Estimated by a model fitted to DFT

According to estimated HSE06, interstitial F next to interstitial Fe in diamond cubic Si (space group Fd-3m) has a neutral binding energy of 1.26 eV.